Output of a DFT surrogate for known or invented materials:

When C$_{14}$H$_{20}$Br$_2$O$_2$ (space group P2$_1$/c, #14) is calculated with ML-r²SCAN+rVV10, the hole mass is 7.3 m_e. We ran ML-r2SCAN on FrLi(NH$_2$)$_2$ (space group P6$_2$22, #180) and found that its hole mass is 4.1 m_e. When C$_{33}$H$_{34}$BCuBr$_2$O$_6$ (space group P1, #1) is calculated with ML-r²SCAN+rVV10, the hole mass is 16.1 m_e. When CdZnBeSe$_3$ (space group C222$_1$, #20) is calculated with ML-r²SCAN+rVV10, the hole mass is 0.75 m_e. When AgScS2 (space group I-42d) is calculated with ML-HSE06 with spin-orbit coupling where it matters, averaged at 300 K, over all directions, the mean hole mass in HSE06 is 2.16 mₑ. When C$_7$H$_6$ClNO$_5$ (space group P$\bar{1}$, #2) is calculated with ML-r²SCAN+rVV10, the hole mass is 8.8 m_e. When FrAlCdBi$_4$Se$_9$ (space group C2, #5) is calculated with ML-r²SCAN+rVV10, the hole mass is 1.06 m_e. We ran ML-r²SCAN+rVV10 on CaTcCl$_6$ (space group R$\bar{3}$, #148) and found that its hole mass is 5.5 m_e.